Estimates, from a fitted model

For each compound: ML-estimated Debye temperature [K]; ML-estimated point of fusion [K]; ML-estimated modulus of compression [GPa]; ML-estimated volume per atom V₀ [Å³ per atom]; ML-estimated thermal conductivity [W/(m K)]
YGa3, 280 1300 73 19.26 41.8
tetragonal Ce₂Pd₀.₉₈Pt₀.₀₂In₈ (#123), 200 1300 68 24.5 25.4
Ti₂Cr₂Ni₃, 410 1500 179 12.80 6.9
Ce₃Hg₄Pd₃, 160 1200 75 22.8 10.5
Sr₅Y₄Bi₅, 200 1900 42.8 33.1 1.24
YGa₁₂Ru₄, 350 1400 117 16.57 6.0
tetragonal Mo₅SiC₂ (#140), 510 2400 285 12.47 17.8
K(NiTe)2, 170 1100 33.5 23.7 4.68
BaCrFeN₂, 380 1700 99 14.98 4.74
Ni₆Mo₆P, 460 1700 283 12.73 7.6
niobium diphosphide, 600 1900 181 15.59 17.0
tetragonal Ti₂.₅₇Ni₂Sn₀.₄₃ (#136), 380 1600 154 14.51 7.2
Fe₀.₉₇Ni₀.₀₃Sb₂Te, 220 1000 56 24.0 2.18
K₁₄Zn₅As₆P₂, 200 980 19.7 33.1 1.18
hexagonal TmSiAl (#194), 390 1700 92 18.95 24.8
Cr₀.₆Mo₀.₄B₂, 830 2400 254 8.09 35.7